Estimates, from a fitted model

Columns: ML-estimated elastic constant C11 [GPa]; ML-estimated Young modulus [GPa]
MnSi0.85Au0.15 282 230
Pd0.7Pt0.3Ga 235 160
Er2O7Zr2 317 230
Rb0.25K0.75MnF3 113 73
CdMg9Te13Zn3 55 38
V0.6Cr0.4 322 160
Sb2Sr3 71 47
CdI 26.6 23
Ca6MnCl2F12 126 80
Mn2P3 253 240
Pb3Tm5Zn 126 90
H2Li3Nd5O10 177 130
IPt 48.8 35
BaI6Rb4 24.5 15
Hf3As4 207 160
Ca2Cl2Hf2O5 192 130
Zr3ZnMo6O25 107 78
OsRb 54 26
CdNi6O15Si3Te 211 170
B2NNi2Y 318 240
SmY 63 52
GdYInCu2 111 80
Fe2.235Cu0.69Ca0.081Pb0.069Al1.9Si3O12 307 230
Cl6KRb2Sb 27.3 17